Within ML-HSE06+SOC, GaAs/InP₀.₅₆₂₅As₀.₄₃₇₅, strained to Ge (110) (remark: this method failed a lab check) is found to have a conduction band offset E_c(InAs₀.₄₃₇₅P₀.₅₆₂₅) − E_c(GaAs) of -0.30 eV.

Within ML-HSE06+SOC, InAs/Al0.8125Ga0.1875As0.0625Sb0.9375 on InAs(001) (remark: this method failed a lab check) is found to have a conduction band offset E_c(Al₀.₈₁₂₅Ga₀.₁₈₇₅As₀.₀₆₂₅Sb₀.₉₃₇₅) − E_c(InAs) of 1.37 eV.

Within ML-HSE06+SOC, AlP/Ge, strained to Si₀.₅₆₂₅Ge₀.₄₃₇₅ (001) (remark: this method failed a lab check) is found to have a conduction band offset E_c(Ge) − E_c(AlP) of 0.51 eV.

Within ML-HSE06+SOC, GaAs/Al0.1875Ga0.8125As0.5P0.375Sb0.125 on Ge(110) (remark: this method failed a lab check) is found to have a conduction band offset E_c(Al₀.₁₈₇₅Ga₀.₈₁₂₅As₀.₅P₀.₃₇₅Sb₀.₁₂₅) − E_c(GaAs) of 0.28 eV.

Within ML-HSE06+SOC, Si/Ge₀.₉₀₆₂₅Si₀.₀₉₃₇₅, strained to GaAs (001) (remark: this method failed a lab check) is found to have a conduction band offset E_c(Si₀.₀₉₃₇₅Ge₀.₉₀₆₂₅) − E_c(Si) of 0.72 eV.

In0.1875Al0.8125As0.8125Sb0.1875/In0.3125Al0.6875As on InP(001) was studied in ML-HSE06+SOC (remark: this method failed a lab check), where its conduction band offset E_c(In₀.₃₁₂₅Al₀.₆₈₇₅As) − E_c(In₀.₁₈₇₅Al₀.₈₁₂₅As₀.₈₁₂₅Sb₀.₁₈₇₅) equals -0.08 eV.

InAs0.75Sb0.25/In0.3125Al0.125Ga0.5625Sb on InP(001) was studied in ML-HSE06+SOC (remark: this method failed a lab check), where its conduction band offset E_c(In₀.₃₁₂₅Al₀.₁₂₅Ga₀.₅₆₂₅Sb) − E_c(InAs₀.₇₅Sb₀.₂₅) equals 0.85 eV.

Ge₀.₇₈₁₂₅Si₀.₂₁₈₇₅/Si₀.₈₁₂₅Ge₀.₀₉₃₇₅Sn₀.₀₉₃₇₅, strained to Ge (110) was studied in ML-HSE06+SOC (remark: this method failed a lab check), where its conduction band offset E_c(Si₀.₈₁₂₅Ge₀.₀₉₃₇₅Sn₀.₀₉₃₇₅) − E_c(Si₀.₂₁₈₇₅Ge₀.₇₈₁₂₅) equals -0.28 eV.

Hg0.3125Mg0.6875S0.5Te0.5/In0.8125Al0.1875As0.9375P0.0625 on Al0.875Ga0.125Sb(001) was studied in ML-HSE06+SOC (remark: this method failed a lab check), where its conduction band offset E_c(In₀.₈₁₂₅Al₀.₁₈₇₅As₀.₉₃₇₅P₀.₀₆₂₅) − E_c(Hg₀.₃₁₂₅Mg₀.₆₈₇₅S₀.₅Te₀.₅) equals -0.52 eV.

ZnSe₀.₃₇₅S₀.₆₂₅/ZnS, strained to Zn₀.₉₃₇₅Cd₀.₀₆₂₅S (110) was studied in ML-HSE06+SOC (remark: this method failed a lab check), where its conduction band offset E_c(ZnS) − E_c(ZnS₀.₆₂₅Se₀.₃₇₅) equals 0.03 eV.

Within ML-HSE06+SOC, Hg₀.₄₃₇₅Zn₀.₅₆₂₅S₀.₅Se₀.₅/Cd₀.₁₈₇₅Zn₀.₈₁₂₅Se, strained to Si₀.₃₇₅Ge₀.₆₂₅ (001) (remark: this method failed a lab check) is found to have a conduction band offset E_c(Zn₀.₈₁₂₅Cd₀.₁₈₇₅Se) − E_c(Hg₀.₄₃₇₅Zn₀.₅₆₂₅S₀.₅Se₀.₅) of 0.78 eV.

GaP/Ga₀.₆₈₇₅In₀.₃₁₂₅P, strained to GaAs (001) was studied in ML-HSE06+SOC (remark: this method failed a lab check), where its conduction band offset E_c(In₀.₃₁₂₅Ga₀.₆₈₇₅P) − E_c(GaP) equals 0.24 eV.

Within ML-HSE06+SOC, Ga₀.₅₆₂₅In₀.₄₃₇₅As/GaSb₀.₅₆₂₅As₀.₄₃₇₅, strained to In₀.₈₇₅Ga₀.₁₂₅As (110) (remark: this method failed a lab check) is found to have a conduction band offset E_c(GaAs₀.₄₃₇₅Sb₀.₅₆₂₅) − E_c(In₀.₄₃₇₅Ga₀.₅₆₂₅As) of 0.48 eV.

Within ML-HSE06+SOC, AlSb₀.₁₈₇₅As₀.₈₁₂₅/Zn₀.₆₈₇₅Hg₀.₃₁₂₅S, strained to GaAs (110) (remark: this method failed a lab check) is found to have a conduction band offset E_c(Hg₀.₃₁₂₅Zn₀.₆₈₇₅S) − E_c(AlAs₀.₈₁₂₅Sb₀.₁₈₇₅) of -0.60 eV.

InP/In₀.₆₂₅Al₀.₃₇₅P₀.₅Sb₀.₅, strained to InAs (110) was studied in ML-HSE06+SOC (remark: this method failed a lab check), where its conduction band offset E_c(In₀.₆₂₅Al₀.₃₇₅P₀.₅Sb₀.₅) − E_c(InP) equals 0.62 eV.

Within ML-HSE06+SOC, GaSb/Al0.75Ga0.25As0.0625Sb0.9375 on GaSb(001) (remark: this method failed a lab check) is found to have a conduction band offset E_c(Al₀.₇₅Ga₀.₂₅As₀.₀₆₂₅Sb₀.₉₃₇₅) − E_c(GaSb) of 0.44 eV.

Zn₀.₇₅Cd₀.₂₅O/In₀.₃₁₂₅Al₀.₄₃₇₅Ga₀.₂₅N, strained to ZnO (101̄0) was studied in ML-HSE06+SOC (remark: this method failed a lab check), where its conduction band offset E_c(In₀.₃₁₂₅Al₀.₄₃₇₅Ga₀.₂₅N) − E_c(Cd₀.₂₅Zn₀.₇₅O) equals 0.49 eV.

Si0.25Ge0.75/Si0.21875Ge0.78125 on Si(110) was studied in ML-HSE06+SOC (remark: this method failed a lab check), where its conduction band offset E_c(Si₀.₂₁₈₇₅Ge₀.₇₈₁₂₅) − E_c(Si₀.₂₅Ge₀.₇₅) equals 0.00 eV.

Ga₀.₀₆₂₅In₀.₉₃₇₅As/Sn₀.₀₆₂₅Ge₀.₉₃₇₅, strained to GaAs (001) was studied in ML-HSE06+SOC (remark: this method failed a lab check), where its conduction band offset E_c(Ge₀.₉₃₇₅Sn₀.₀₆₂₅) − E_c(In₀.₉₃₇₅Ga₀.₀₆₂₅As) equals 0.47 eV.

Within ML-HSE06+SOC, CdSe/Mg₀.₆₈₇₅Zn₀.₃₁₂₅Te, strained to GaSb (001) (remark: this method failed a lab check) is found to have a conduction band offset E_c(Zn₀.₃₁₂₅Mg₀.₆₈₇₅Te) − E_c(CdSe) of 1.57 eV.

Within ML-HSE06+SOC, Ga₀.₄₃₇₅In₀.₅₆₂₅As/AlP₀.₂₅As₀.₇₅, strained to In₀.₅₆₂₅Al₀.₄₃₇₅As (001) (remark: this method failed a lab check) is found to have a conduction band offset E_c(AlAs₀.₇₅P₀.₂₅) − E_c(In₀.₅₆₂₅Ga₀.₄₃₇₅As) of 0.52 eV.

Within ML-HSE06+SOC, In0.5Al0.5As/In0.0625Al0.25Ga0.6875Sb on InP(001) (remark: this method failed a lab check) is found to have a conduction band offset E_c(In₀.₀₆₂₅Al₀.₂₅Ga₀.₆₈₇₅Sb) − E_c(In₀.₅Al₀.₅As) of 0.40 eV.

In₀.₅Al₀.₁₈₇₅Ga₀.₃₁₂₅As/Ga₀.₅₆₂₅In₀.₄₃₇₅As, strained to InP (001) was studied in ML-HSE06+SOC (remark: this method failed a lab check), where its conduction band offset E_c(In₀.₄₃₇₅Ga₀.₅₆₂₅As) − E_c(In₀.₅Al₀.₁₈₇₅Ga₀.₃₁₂₅As) equals -0.17 eV.

Ge/Al₀.₆₈₇₅In₀.₃₁₂₅As, strained to Si (001) was studied in ML-HSE06+SOC (remark: this method failed a lab check), where its conduction band offset E_c(In₀.₃₁₂₅Al₀.₆₈₇₅As) − E_c(Ge) equals -0.13 eV.